Rough figures, taken from calculations and perturbed at random

| crystal | case | method | remark | (2-/4-) defect level above the top of the valence band [eV] |
|---|---|---|---|---|
| ferroelectric orthorhombic HfO₂ | hafnium monovacancy (V_Hf) | approximate HSE06 | v_Hf(-4) may not be converged; v_Hf can rearrange into a lower defect | 2.25 |